Task: estimate the ML-r²SCAN result for NaLa2GaCl2F8 (Pnma).
Answer: electron effective mass 13.2 electron masses